Within ML-DFT-r2SCAN, ZrIr2Al5 (space group I4/mmm) is found to have an ε″(633 nm) of 21.
Zr3CuAl3Si2 (space group P-62m) was studied in ML-DFT-r2SCAN, where its ε″(633 nm) equals 24.
Within ML-DFT-r2SCAN, In6CO2Nb3 (space group Pm) is found to have an ε″(633 nm) of 23.
Within ML-DFT-r2SCAN, CrNi3Sb4 (space group P-3m1) is found to have an ε″(633 nm) of 17.
NiSc2Zn5 (space group I4/mmm) was studied in ML-DFT-r2SCAN, where its ε″(633 nm) equals 18.
Y2RhAl7 (space group P-4m2) was studied in ML-DFT-r2SCAN, where its ε″(633 nm) equals 29.
Within ML-DFT-r2SCAN, Mo5Nb4Fe (space group P4/mmm) is found to have an ε″(633 nm) of 27.
Within ML-DFT-r2SCAN, Sr2RuIn3 (space group Fmmm) is found to have an ε″(633 nm) of 16.
Within ML-DFT-r2SCAN, Sc2Ti3Sn4 (space group P3) is found to have an ε″(633 nm) of 19.
Within ML-DFT-r2SCAN, Ca7In27Sn3Bi3Mo (space group I-4) is found to have an ε″(633 nm) of 27.
Within ML-DFT-r2SCAN, La2In5Ge (space group Pbam) is found to have an ε″(633 nm) of 21.
Within ML-DFT-r2SCAN, MoPt2In (space group P4/mmm) is found to have an ε″(633 nm) of 24.
Within ML-DFT-r2SCAN, Zn3PdIr2In3 (space group P-62m) is found to have an ε″(633 nm) of 13.
Ca4CuIr (space group P4/mmm) was studied in ML-DFT-r2SCAN, where its ε″(633 nm) equals 13.
Within ML-DFT-r2SCAN, Mn6CoIr (space group P-6m2) is found to have an ε″(633 nm) of 28.
Sr3Ag2Au4 (space group C2/m) was studied in ML-DFT-r2SCAN, where its ε″(633 nm) equals 13.